Note: every value here is a machine-learned estimate of the named method's result; none was calculated or measured. Some random noise has been added.

The value we adopt for the ML-predicted HSE06 defect-pair binding energy of the nearest-neighbour configuration of the Be-on-Mo substitution and the Nb-on-Mo substitution in MoS2 (P63/mmc) (remark: all defects neutral) is 0.4 eV.
ML-predicted HSE06 predicts the defect binding energy (pair and separate parts all uncharged, positive means bound) for one Mo atom in place of a host W atom and one Bi atom in place of a host S atom in adjacent positions in the WS2 (P63/mmc) lattice to be 0.5 eV.
Result for HfSiO4 containing a single Fe interstitial and the Sc interstitial as nearest neighbours (remark: all defects neutral), ML-predicted HSE06 level, pair binding energy: -0.13 eV.
For the W_i defect taken up by the F vacancy in CaF2, ML-predicted HSE06 gives the defect binding energy (pair and separate parts all uncharged, positive means bound) as 0.79 eV.
ML-predicted HSE06 puts the neutral-state binding energy for a pair of adjacent defects in SiO2 comprising Te on the O sublattice and one S atom in an interstitial position at 0.67 eV.
If ML-predicted HSE06 is used for a single Hf interstitial in the first coordination shell of the Fe-on-Cd substitution in zinc-blende CdTe, the resulting pairing energy (isolated neutral defects minus neutral pair, positive if bound) is 2.2 eV.
The neutral-state binding energy obtained with ML-predicted HSE06 for β-Ga2O3 with an interstitial Cr atom sitting right next to Sb substituting for O is about 1.9 eV.
As for bulk hexagonal BN with the Sr-on-B substitution sitting right next to Zr occupying one B site, the neutral complex binding energy with ML-predicted HSE06 comes out at 4.9 eV.
As for the Ru_i defect as a nearest neighbour of Re substituting for Al in zinc-blende AlAs, the pair binding energy (energy of the isolated neutral defects minus that of the neutral pair) with ML-predicted HSE06 comes out at 0.9 eV.
The defect-pair binding energy obtained with ML-predicted HSE06 for a vacancy on the O sublattice and a single Be atom replacing La side by side in rhombohedral LaAlO3 (remark: all defects neutral) is 3.7 eV.
Here the defect binding energy (pair and separate parts all uncharged, positive means bound) for a defect pair in GaAs with Hf at an interstitial site next to an extra Hf atom between lattice sites is given by ML-predicted HSE06 as 1.1 eV.
For the neutral-pair binding energy (positive when the pair is more stable than its separate neutral parts) for a complex of a single B atom replacing Ga and one F atom in an interstitial position at nearest-neighbour separation in GaAs (F-43m), the ML-predicted HSE06 value is about 0.5 eV.
Our ML-predicted HSE06 estimate of the pairwise binding energy for an extra Co atom between lattice sites paired with substitutional Bi on the Ga site at nearest-neighbour distance in InGaAs2 (P-4m2) (remark: all defects neutral) is 0.72 eV.
[ML-predicted HSE06] The pair stabilization energy (energy saved by combining two neutral defects into a neutral complex) for the Zr_i defect paired with one Cu atom in an interstitial position at nearest-neighbour distance in ZrSiO4 (I41/amd) is about -0.54 eV.
ML-predicted HSE06 | the nearest-neighbour pair of Co on the In sublattice and Al occupying one Ga site in InGaAs2 (P-4m2) | binding energy (neutral pair relative to its separate neutral parts, positive if bound) | about 0.1 eV
